Predictions of a model fitted to DFT for known or invented materials (not simulated directly)

ML-r2SCAN+rVV10 gives Bi4InLa2 (P-4m2) a volume-normalised absorption cross-section of a small spherical particle in water over 400–700 nm of 12 μm²/μm³.

ML-r²SCAN gives NiNb3B7 (C2/c) a second-order elastic constant C11 of 534 GPa.

ML-r²SCAN gives Ga8Mg3Y (P3m1) a B of 66 GPa.

ML-r²SCAN gives Hf2V3Ge4 (P21/c) a crystal binding energy relative to isolated atoms of 5.3 eV/atom.

ML-r2SCAN+rVV10 predicts that BiSn4B2 (R-3m) has a N(EF) of 0.33 per eV per atom.

ML-r²SCAN gives HfTa14V (Cmmm) a real dielectric function ε1(633 nm) of -5.

ML-r2SCAN+U gives MgZnNiTi3O9 (P3) (at 300 K) a lattice thermal conductivity along the c axis of 6 W/m·K.

ML-DD-RSH-CAM gives O on Sb's site in CuSbS3 (R-3) (remark: further charges may be stable) a (1+/0) defect level below the bottom of the conduction band of 0.4 eV.